Machine-learning estimates for materials that may not exist.

Compound & Functional & Remark & Result \\
\hline
interface of Zn$_{0.875}$Cd$_{0.125}$Se$_{0.1875}$Te$_{0.8125}$ with aluminum antimonide, pseudomorphic on GaAs(001) & ML-HSE06+SOC & this method failed a lab check & E$_{c}$(AlSb) - E$_{c}$(Zn$_{0.875}$Cd$_{0.125}$Se$_{0.1875}$Te$_{0.8125}$) -0.4 eV \\
interface of AlAs$_{0.5625}$Sb$_{0.4375}$ with In$_{0.5}$Al$_{0.5}$As, pseudomorphic on InP(001) & ML-HSE06+SOC & this method failed a lab check & E$_{c}$(In$_{0.5}$Al$_{0.5}$As) - E$_{c}$(AlAs$_{0.5625}$Sb$_{0.4375}$) -0.3 eV \\
interface of indium arsenide with GaAs$_{0.5625}$Sb$_{0.4375}$, pseudomorphic on GaSb(001) & ML-HSE06+SOC & this method failed a lab check & E$_{c}$(GaAs$_{0.5625}$Sb$_{0.4375}$) - E$_{c}$(InAs) 0.4 eV \\
interface of In$_{0.3125}$Al$_{0.6875}$As$_{0.875}$Sb$_{0.125}$ with indium phosphide, pseudomorphic on InP(001) & ML-HSE06+SOC & this method failed a lab check & E$_{c}$(InP) - E$_{c}$(In$_{0.3125}$Al$_{0.6875}$As$_{0.875}$Sb$_{0.125}$) -0.5 eV \\
interface of cadmium selenide with GaAs$_{0.0625}$Sb$_{0.9375}$, pseudomorphic on GaAs(001) & ML-HSE06+SOC & this method failed a lab check & E$_{c}$(GaAs$_{0.0625}$Sb$_{0.9375}$) - E$_{c}$(CdSe) 0.8 eV \\
interface of InAs$_{0.5625}$P$_{0.4375}$ with In$_{0.8125}$Al$_{0.1875}$As, pseudomorphic on InP(001) & ML-HSE06+SOC & this method failed a lab check & E$_{c}$(In$_{0.8125}$Al$_{0.1875}$As) - E$_{c}$(InAs$_{0.5625}$P$_{0.4375}$) 0.1 eV \\
interface of Al$_{0.3125}$Ga$_{0.6875}$As with Hg$_{0.0625}$Zn$_{0.9375}$Se$_{0.9375}$Te$_{0.0625}$, pseudomorphic on ZnSe$_{0.9375}$Te$_{0.0625}$(001) & ML-HSE06+SOC & this method failed a lab check & E$_{c}$(Hg$_{0.0625}$Zn$_{0.9375}$Se$_{0.9375}$Te$_{0.0625}$) - E$_{c}$(Al$_{0.3125}$Ga$_{0.6875}$As) -0.3 eV \\
Si0.53125Ge0.46875/Si0.875Ge0.125 on ZnSe(110) & ML-HSE06+SOC & this method failed a lab check & E$_{c}$(Si$_{0.875}$Ge$_{0.125}$) - E$_{c}$(Si$_{0.53125}$Ge$_{0.46875}$) -0.2 eV \\
In0.25Ga0.75Sb/In0.4375Al0.5625As0.6875Sb0.3125 on InP(001) & ML-HSE06+SOC & this method failed a lab check & E$_{c}$(In$_{0.4375}$Al$_{0.5625}$As$_{0.6875}$Sb$_{0.3125}$) - E$_{c}$(In$_{0.25}$Ga$_{0.75}$Sb) 0.0 eV \\
interface of AlAs$_{0.6875}$Sb$_{0.3125}$ with In$_{0.375}$Al$_{0.1875}$Ga$_{0.4375}$As, pseudomorphic on GaAs(001) & ML-HSE06+SOC & this method failed a lab check & E$_{c}$(In$_{0.375}$Al$_{0.1875}$Ga$_{0.4375}$As) - E$_{c}$(AlAs$_{0.6875}$Sb$_{0.3125}$) -0.2 eV \\
InN/Mg0.375Zn0.625O on In0.3125Al0.6875N(0001) & ML-HSE06+SOC & this method failed a lab check & E$_{c}$(Mg$_{0.375}$Zn$_{0.625}$O) - E$_{c}$(InN) 1.4 eV \\
interface of ZnS$_{0.125}$Se$_{0.875}$ with Hg$_{0.3125}$Zn$_{0.6875}$S$_{0.0625}$Se$_{0.9375}$, pseudomorphic on GaAs(001) & ML-HSE06+SOC & this method failed a lab check & E$_{c}$(Hg$_{0.3125}$Zn$_{0.6875}$S$_{0.0625}$Se$_{0.9375}$) - E$_{c}$(ZnS$_{0.125}$Se$_{0.875}$) -0.8 eV \\
interface of aluminum antimonide with Zn$_{0.375}$Mg$_{0.625}$Se, pseudomorphic on Zn$_{0.125}$Cd$_{0.875}$Se(001) & ML-HSE06+SOC & this method failed a lab check & E$_{c}$(Zn$_{0.375}$Mg$_{0.625}$Se) - E$_{c}$(AlSb) -0.5 eV \\
interface of Al$_{0.75}$Ga$_{0.25}$As$_{0.25}$Sb$_{0.75}$ with In$_{0.75}$Al$_{0.25}$As, pseudomorphic on GaAs(110) & ML-HSE06+SOC & this method failed a lab check & E$_{c}$(In$_{0.75}$Al$_{0.25}$As) - E$_{c}$(Al$_{0.75}$Ga$_{0.25}$As$_{0.25}$Sb$_{0.75}$) -0.2 eV \\
CdTe/Hg0.4375Zn0.5625Te on CdTe(001) & ML-HSE06+SOC & this method failed a lab check & E$_{c}$(Hg$_{0.4375}$Zn$_{0.5625}$Te) - E$_{c}$(CdTe) -0.3 eV \\
interface of Zn$_{0.25}$Mg$_{0.75}$Se$_{0.75}$Te$_{0.25}$ with cadmium selenide, pseudomorphic on GaSb(001) & ML-HSE06+SOC & this method failed a lab check & E$_{c}$(CdSe) - E$_{c}$(Zn$_{0.25}$Mg$_{0.75}$Se$_{0.75}$Te$_{0.25}$) -1.1 eV \\
interface of In$_{0.375}$Ga$_{0.625}$As$_{0.0625}$Sb$_{0.9375}$ with In$_{0.25}$Al$_{0.75}$As$_{0.5}$Sb$_{0.5}$, pseudomorphic on InAs(001) & ML-HSE06+SOC & this method failed a lab check & E$_{c}$(In$_{0.25}$Al$_{0.75}$As$_{0.5}$Sb$_{0.5}$) - E$_{c}$(In$_{0.375}$Ga$_{0.625}$As$_{0.0625}$Sb$_{0.9375}$) 0.4 eV \\
interface of In$_{0.1875}$Al$_{0.125}$Ga$_{0.6875}$As$_{0.75}$P$_{0.25}$ with Al$_{0.6875}$Ga$_{0.3125}$As$_{0.125}$P$_{0.875}$, pseudomorphic on GaAs(001) & ML-HSE06+SOC & this method failed a lab check & E$_{c}$(Al$_{0.6875}$Ga$_{0.3125}$As$_{0.125}$P$_{0.875}$) - E$_{c}$(In$_{0.1875}$Al$_{0.125}$Ga$_{0.6875}$As$_{0.75}$P$_{0.25}$) -0.2 eV \\
Al0.125Ga0.875N/Mg0.375Zn0.625O on ZnO(0001) & ML-HSE06+SOC & this method failed a lab check & E$_{c}$(Mg$_{0.375}$Zn$_{0.625}$O) - E$_{c}$(Al$_{0.125}$Ga$_{0.875}$N) 0.1 eV \\
interface of MgSe$_{0.9375}$Te$_{0.0625}$ with In$_{0.625}$Al$_{0.375}$As$_{0.875}$P$_{0.125}$, pseudomorphic on InP(110) & ML-HSE06+SOC & this method failed a lab check & E$_{c}$(In$_{0.625}$Al$_{0.375}$As$_{0.875}$P$_{0.125}$) - E$_{c}$(MgSe$_{0.9375}$Te$_{0.0625}$) -0.6 eV \\
In0.8125Ga0.1875As/In0.1875Al0.8125As on InP(001) & ML-HSE06+SOC & this method failed a lab check & E$_{c}$(In$_{0.1875}$Al$_{0.8125}$As) - E$_{c}$(In$_{0.8125}$Ga$_{0.1875}$As) 0.9 eV \\
interface of Cd$_{0.25}$Zn$_{0.75}$O with Al$_{0.6875}$Ga$_{0.3125}$N, pseudomorphic on AlN(0001) & ML-HSE06+SOC & this method failed a lab check & E$_{c}$(Al$_{0.6875}$Ga$_{0.3125}$N) - E$_{c}$(Cd$_{0.25}$Zn$_{0.75}$O) 1.7 eV \\
interface of aluminum arsenide with AlAs$_{0.8125}$Sb$_{0.1875}$, pseudomorphic on InP(001) & ML-HSE06+SOC & this method failed a lab check & E$_{c}$(AlAs$_{0.8125}$Sb$_{0.1875}$) - E$_{c}$(AlAs) 0.1 eV \\
interface of In$_{0.6875}$Al$_{0.1875}$Ga$_{0.125}$As with In$_{0.25}$Al$_{0.75}$As, pseudomorphic on InP(001) & ML-HSE06+SOC & this method failed a lab check & E$_{c}$(In$_{0.25}$Al$_{0.75}$As) - E$_{c}$(In$_{0.6875}$Al$_{0.1875}$Ga$_{0.125}$As) 0.7 eV \\
interface of gallium arsenide with Zn$_{0.875}$Cd$_{0.125}$S$_{0.5}$Se$_{0.3125}$Te$_{0.1875}$, pseudomorphic on GaAs(001) & ML-HSE06+SOC & this method failed a lab check & E$_{c}$(Zn$_{0.875}$Cd$_{0.125}$S$_{0.5}$Se$_{0.3125}$Te$_{0.1875}$) - E$_{c}$(GaAs) 0.1 eV \\
Ge/Al0.75Ga0.25As0.625P0.375 on Si0.625Ge0.375(001) & ML-HSE06+SOC & this method failed a lab check & E$_{c}$(Al$_{0.75}$Ga$_{0.25}$As$_{0.625}$P$_{0.375}$) - E$_{c}$(Ge) -0.2 eV \\
interface of In$_{0.4375}$Ga$_{0.5625}$As with Al$_{0.625}$Ga$_{0.375}$As$_{0.75}$Sb$_{0.25}$, pseudomorphic on InP(001) & ML-HSE06+SOC & this method failed a lab check & E$_{c}$(Al$_{0.625}$Ga$_{0.375}$As$_{0.75}$Sb$_{0.25}$) - E$_{c}$(In$_{0.4375}$Ga$_{0.5625}$As) 0.8 eV \\
interface of Al$_{0.875}$Ga$_{0.125}$As$_{0.0625}$Sb$_{0.9375}$ with MgSe$_{0.8125}$Te$_{0.1875}$, pseudomorphic on GaSb(001) & ML-HSE06+SOC & this method failed a lab check & E$_{c}$(MgSe$_{0.8125}$Te$_{0.1875}$) - E$_{c}$(Al$_{0.875}$Ga$_{0.125}$As$_{0.0625}$Sb$_{0.9375}$) -0.3 eV \\
interface of In$_{0.75}$Al$_{0.25}$As with AlAs$_{0.125}$Sb$_{0.875}$, pseudomorphic on AlP(001) & ML-HSE06+SOC & this method failed a lab check & E$_{c}$(AlAs$_{0.125}$Sb$_{0.875}$) - E$_{c}$(In$_{0.75}$Al$_{0.25}$As) 0.1 eV \\
interface of In$_{0.5}$Ga$_{0.5}$Sb with In$_{0.8125}$Al$_{0.1875}$As$_{0.125}$P$_{0.875}$, pseudomorphic on InAs(001) & ML-HSE06+SOC & this method failed a lab check & E$_{c}$(In$_{0.8125}$Al$_{0.1875}$As$_{0.125}$P$_{0.875}$) - E$_{c}$(In$_{0.5}$Ga$_{0.5}$Sb) -0.2 eV \\
interface of Si$_{0.875}$Sn$_{0.125}$ with Si$_{0.25}$Ge$_{0.75}$, pseudomorphic on Si$_{0.5}$Ge$_{0.5}$(001) & ML-HSE06+SOC & this method failed a lab check & E$_{c}$(Si$_{0.25}$Ge$_{0.75}$) - E$_{c}$(Si$_{0.875}$Sn$_{0.125}$) 0.3 eV \\
interface of In$_{0.0625}$Ga$_{0.9375}$Sb with GaAs$_{0.1875}$Sb$_{0.8125}$, pseudomorphic on GaSb(001) & ML-HSE06+SOC & this method failed a lab check & E$_{c}$(GaAs$_{0.1875}$Sb$_{0.8125}$) - E$_{c}$(In$_{0.0625}$Ga$_{0.9375}$Sb) -0.2 eV \\